Machine-learning estimates for materials that may not exist (not calculations)

We ran ML-HSE06 + SOC on Al0.125Ga0.875As0.375Sb0.625/InAs on GaSb(001) (remark: this method failed a lab check) and found that its VBM of Al0.125Ga0.875As0.375Sb0.625 relative to InAs is 0.4 eV.

When a dilute Zn solute in W (Im-3m) is calculated with ML-r2SCAN, the solution energy referenced to the solute's elemental chemical potential is 1.2 eV.

We ran ML-r²SCAN+rVV10 with HSE06 band edges on a hexagonal Si3N4 (11-20)/tetragonal AlGaAs2 (112) [zincblende (110)] heterostructure and found that its VBM of Si3N4 relative to AlGaAs2 is -1.7 eV.

We ran ML-r2SCAN on the Os3Ba–Al2O3 interface (remark: a learned potential made the glass) and found that its unrelaxed work of separation is 1.5 J/m².

When the (140) surface of K2Re8P (Amm2) is calculated with ML-PBEsol, the workfunction is 2.9 eV.

When a ML WS2 channel with a Sc0.8Y0.2O1.5 dielectric is calculated with ML-r²SCAN with hybrid band edges (remark: a learned potential made the glass; this method failed a lab check), the CBM of Sc0.8Y0.2O1.5 relative to WS2 is 2.7 eV.

We ran ML-r2SCAN on a neutral missing phosphorus atom in Al4ScP5 (R-3m) (in the phosphorus-rich limit) and found that its formation enthalpy is 2.4 eV.

When tetragonal TiGa3 (001) on top of cubic GaN (110) is calculated with ML-r²SCAN+rVV10 (remark: this method failed a lab check), the interfacial work of separation is 2.4 J/m².

We ran ML-r2SCAN on ZnTe (110) with a RhSi overlayer and found that its interfacial energy is 1.4 J/m².

We ran ML-HSE06 + SOC on the junction between Al0.0625Ga0.9375As0.375P0.625 and GaP0.875Sb0.125, strained to Ge (110) (remark: this method failed a lab check) and found that its CBM of GaP0.875Sb0.125 relative to Al0.0625Ga0.9375As0.375P0.625 is 0.0 eV.

When BiGa2AuSe6 (C2/c) is calculated with ML-r²SCAN+rVV10, the hole mass is 1.0 m₀.

When the (131) face of TiTaB2 (Cmcm) is calculated with ML-r2SCAN, the workfunction is 4.1 eV.